Predictions of a model fitted to DFT:

cubic InAs(110) with a tetragonal SnO2(100) overlayer
functional: ML-r2SCAN+rVV10 with HSE06 band edges
valence-band edge of SnO2 above that of InAs: -2.82 eV

WS2 monolayer in contact with PdBi2
functional: ML-r2SCAN+rVV10 with HSE06 band edges
remark: this method failed a lab check
barrier height ΦBn: 0.34 eV

glassy SiGeBOxNy (Si:Ge:B = 79:17:4, O:N = 49:51)
functional: ML-r2SCAN+rVV10
remark: a learned potential made the glass
tensile modulus: 147 GPa

TlAlO2 [P212121]
functional: ML-r²SCAN
predicted band gap: 2.98 eV

orthorhombic GeF2(011) covered by cubic NaBr(110)
functional: ML-r2SCAN+rVV10
remark: this method failed a lab check
work of separation: 0.38 J m⁻²

ordered Sc0.125Ga0.875N [Cm, #8], Mg_Ga
functional: ML-HSE06
remark: further charges may be stable
(-/0) charge transition level above the VBM: 0.36 eV

BaAgIn [C2/m, #12]
functional: ML-r²SCAN
compression modulus: 32.0 GPa

Ga(SO4)F [C2/c, #15], (001) surface plane, from the bulk band edges
functional: ML-r2SCAN+U
IP: 10.16 eV

Na2NiGeO4 [Pc], (010) surface, from the bulk band edges
functional: ML-r2SCAN+U
IP: 5.14 eV

Tb3CoAlS7 [P63], at 300 K
functional: ML-r²SCAN
lattice thermal conductivity without isotope scattering: 1.33 W m⁻¹ K⁻¹

CsLiPuS3 [Pc, #7]
functional: ML-r2SCAN+rVV10
average electron effective mass: 10.9 m_e

La2Pd9Ga [Cmmm, #65], (110) surface plane
functional: ML-r²SCAN
surface energy σ: 1.38 J m⁻²